Surrogate-model predictions

According to surrogate HSE06, a lithium interstitial beside tantalum on the zirconium site in monoclinic ZrO2 (remark: shallow levels aren't counted) has a location of ε(+1/0) above the valence band edge of 4.9 eV.